Tb5In4Co2Ir2Rh7 (Cm) by ML-r2SCAN -> elastic stiffness constant C12 105 GPa
La₉FeSi₆Ni₆ (P-6m2) by ML-r2SCAN -> elastic stiffness constant C12 57 GPa
ZnRuGa₂ (P4/mmm) by ML-r2SCAN -> elastic stiffness constant C12 118 GPa
AlZrGe (Cmcm) by ML-r2SCAN -> elastic stiffness constant C12 80 GPa
ZnMgTeS (R3m) by ML-r2SCAN+rVV10 -> elastic stiffness constant C12 38 GPa
Ru₂MoVMn₂Hf₆ (Cm) by ML-r2SCAN -> elastic stiffness constant C12 89 GPa
GaGeAs8RhAu2 (F-43m) by ML-r2SCAN -> elastic stiffness constant C12 62 GPa
YSbAs₂O₈ (R3m) by ML-r2SCAN -> elastic stiffness constant C12 57 GPa
ZnAu₂Pd₅ (I4/mmm) by ML-r2SCAN -> elastic stiffness constant C12 137 GPa
CuRhZrSi (F-43m) by ML-r2SCAN -> elastic stiffness constant C12 176 GPa
VTcSi₂O₇ (C2) by ML-r2SCAN+U -> elastic stiffness constant C12 110 GPa
Ca2KBiO6 (P21/c) by ML-r2SCAN -> elastic stiffness constant C12 56 GPa
Mg12Zn7CdO32 (C2/c) by ML-r2SCAN+U -> elastic stiffness constant C12 106 GPa
RuRh2 (R-3m) by ML-r2SCAN -> elastic stiffness constant C12 183 GPa
Pd₂BaSbAs (P4/nmm) by ML-r2SCAN -> elastic stiffness constant C12 60 GPa
Mn4Sn3Ru4PbO24 (P-43m) by ML-r2SCAN+U -> elastic stiffness constant C12 108 GPa
In₂Ba₁₃ (P-1) by ML-r2SCAN -> elastic stiffness constant C12 5 GPa
Bi₂MgPt (P-3m1) by ML-r2SCAN+rVV10 -> elastic stiffness constant C12 63 GPa
Zn₃Al₄Be₂Te₄S₇ (I-42m) by ML-r2SCAN -> elastic stiffness constant C12 33 GPa
Sr₄Zn₃Si₄Sn₄Ir₂Pt₃ (P-4m2) by ML-r2SCAN -> elastic stiffness constant C12 59 GPa
MnWSc (P4₂/nnm) by ML-r2SCAN -> elastic stiffness constant C12 66 GPa
Zr8ScSi2Sb4 (I-42m) by ML-r2SCAN -> elastic stiffness constant C12 83 GPa
Pt₂Mo₂VZr₂F (C2) by ML-r2SCAN -> elastic stiffness constant C12 133 GPa
Al₁₈AuPtBa₅ (P-1) by ML-r2SCAN -> elastic stiffness constant C12 32 GPa
Cs2Mn7AsP4 (P3m1) by ML-r2SCAN -> elastic stiffness constant C12 15 GPa
Ga₂CaSc₂ (R-3m) by ML-r2SCAN -> elastic stiffness constant C12 42 GPa
Tb3Yb3ZnBi (I4mm) by ML-r2SCAN -> elastic stiffness constant C12 27 GPa
NbTa₂Se₂S₄ (Cmcm) by ML-r2SCAN -> elastic stiffness constant C12 30 GPa
CaSi4(PO4)6 (R-3) by ML-r2SCAN -> elastic stiffness constant C12 38 GPa
In₃Zr₃Mg₃B₈ (R3m) by ML-r2SCAN -> elastic stiffness constant C12 60 GPa
AgCu₆Al (P4/mmm) by ML-r2SCAN -> elastic stiffness constant C12 124 GPa
Mo₅Ta (Pma2) by ML-r2SCAN -> elastic stiffness constant C12 162 GPa